compound	functional	energy per unit area to separate the interface into unrelaxed slabs [J/m^2]
single-layer PtSe2 contacted by Sn(101)	ML-r2SCAN+rVV10	0.5
single-layer SnS contacted by Ti(0001)	ML-r2SCAN+rVV10	5.0
single-layer WSSe (Se side down) contacted by CoSi2(111)	ML-r2SCAN+rVV10	0.4
single-layer PtS2 contacted by Ti3C2Cl2	ML-r2SCAN+rVV10	0.2